Estimated by a model fitted to DFT

Q: What does ML-estimated r2SCAN+rVV10 give for NbAu2(10-10) [P6/mmm] with a NbN(100) [Fm-3m] overlayer?
A: The work of separation is 2.98 J/m².

Q: What does ML-estimated r2SCAN+rVV10 give for V(110)/WB(110) (α-MoB type) (remark: this method has passed no lab check, and failed one on pairs that react)?
A: The work of separation is 5.35 J/m².